Estimates, from a fitted model

ML-estimated volume per atom [Å³]:
MgNaSmWO6 = 11.77
TmAg6N3O9 = 13.78
LiCrCdCl6 (P-31c, no. 163) = 22.5
Cd2C6Y5H4Br3 = 16.23
Na15Ti3Se15NO11 = 20.4
Ba3GeO4F2 = 17.52
K2NbTlF6 = 19.10
CsSmSiTe4 = 37.2
K3B5Ir9 = 15.53
Tl2Ir3 = 18.02
ClDy3O10Si3 = 13.49
B3Ge12KNa2O30 = 12.37
H6NiAg2N4C4O3 = 12.05
BaLi2V2CoO8 = 12.18
Co3Ag2As4O14 = 12.33
Eu2CdO4 = 14.98
CeSb5PO11 (P2_1/c, no. 14) = 16.24
Ag4CaSb2 = 22.0
YTa3O9 = 12.13
Re3S7F7 = 17.89
CsTiI3 = 39.8
K3TlCr5CuH6O = 14.58
CsCdCO3F = 16.01
RuBaIn (F-43m, no. 216) = 27.3
Li3EuH8O9 = 9.05
WC4O2 = 14.08
Hg2Co2SF6 = 14.63
AsB3CNOF9 = 12.92
CdAs4 = 24.0
Cs4RuSe4 = 38.8
LiFeS2H2O9 = 10.70
Cs7V8Al7O34 (P2_1/c, no. 14) = 17.14